# ML estimates for known or invented materials (not first-principles results)

When Cd on B's site in CdBPSe (R3m) is calculated with ML-HSE06 (remark: further charges may be stable), the (0/-1) defect level above the top of the valence band is 0.27 eV.

When AgP3Se6 (P1) is calculated with ML-r²SCANh, the ΔE_f is -0.10 eV atom⁻¹.

When Ga2AsP covered by amorphous Ta0.7Si0.3O2.35 is calculated with ML-r²SCAN with hybrid band edges (remark: a learned potential made the glass; this method failed a lab check), the conduction-edge offset (barrier for electrons) is 0.93 eV.

We ran ML-r²SCAN on amorphous Co75Ta9B16 (remark: a learned potential made the glass) and found that its formation energy E_f is 0.02 eV atom⁻¹.

We ran ML-r²SCAN+rVV10 on Fm-3m LaSb(100) on R-3c InF3(10-14), fit 2 (remark: this method failed a lab check) and found that its W_sep is 1.46 J/m^2.

We ran ML-r²SCAN on Sc5ZrIn3 (#193) and found that its intraband plasma frequency is 2.08 eV.

We ran ML-r²SCAN on amorphous (Al2O3)0.462(SiO2)0.348(CaO)0.136(B2O3)0.053 (remark: a learned potential made the glass) and found that its low-frequency dielectric constant is 7.22.

We ran ML-r²SCAN with HSE06's shift on amorphous La54Al40Y6 oxide (remark: a learned potential made the glass; this method failed a lab check) and found that its predicted Tauc band gap is 5.50 eV.

We ran ML-r²SCAN on amorphous (HfO2)0.605(SrO)0.226(ZrO2)0.144(Al2O3)0.026 (remark: a learned potential made the glass) and found that its low-frequency dielectric constant is 17.2.

When C on P's site in InGaP2 (I-42d) (in the growth that favours it most) is calculated with ML-r²SCAN with HSE06 band edges (remark: further charges may be stable), the defect formation energy E^f for a mid-gap Fermi level is 1.85 eV.

When monolayer MoSSe (S side down) on ZrC(100) is calculated with ML-r²SCAN+rVV10, the rigid work of separation is 0.64 J/m^2.

We ran ML-HSE06 on RbScZnSe3 (Cmcm) and found that its predicted VBM–CBM gap is 2.59 eV.

We ran ML-r²SCAN on Na2AgH3 (#64) and found that its effective hole mass is 1.05 mₑ.

We ran an ML model of a dielectric-dependent hybrid+SOC on PbSnO3/NaSbO3 on KTa0.5Sb0.5O3(001) (remark: this method failed a lab check) and found that its conduction band offset of NaSbO3 with respect to PbSnO3 is -1.41 eV.

When a F-on-O substitution (F(O)) in Zn3WO6 (#148) (under the most favorable growth conditions for the defect) is calculated with ML-r²SCAN with HSE06 band edges (remark: further charges may be stable), the defect formation energy E^f for a mid-gap Fermi level is -0.71 eV.

When RbGaTe2 (#15) is calculated with ML-r²SCAN+rVV10, the effective hole mass is 1.00 mₑ.

We ran ML-HSE06 on Sr2NdGaO6(011) (#14) (from the bulk band edges) (remark: 4f levels left out) and found that its ionization potential (IP) is 4.92 eV.

We ran ML-HSE06 on the Ta self-interstitial (Ta(i)) in NaTaO3 (#127) (remark: further charges may be stable) and found that its (+1/0) defect level above the top of the valence band is 3.80 eV.

When In0.5625Ga0.4375As/In0.0625Ga0.9375As0.6875Sb0.3125 on GaSb(001) is calculated with ML-HSE06+SOC (remark: this method failed a lab check), the conduction band offset of In0.0625Ga0.9375As0.6875Sb0.3125 with respect to In0.5625Ga0.4375As is 0.22 eV.

When Ra2TcO5(001) (#62) is calculated with an ML model of the study of adsorption in HSE06 (starting from r²SCAN's structures), the H adsorption energy (HSE06) is -0.75 eV.

When amorphous Si0.74Al0.26O1.503N0.245 is calculated with ML-r²SCAN (remark: a learned potential made the glass), the low-frequency dielectric constant is 5.25.

We ran ML-r²SCAN on Ca2TiO(PO4)2 (#9) and found that its shear elastic modulus is 57 GPa.

When the (100) surface of Fe8Al7 (I4/m) is calculated with ML-r²SCAN, the E_vac − E_F is 4.20 eV.

When AgCuInGaTe4 (#82) is calculated with ML-r²SCAN, the Tr(κ_L)/3 of the isotopically pure material at 300 K (BTE, r2SCAN functional) is 3.7 W/m-K.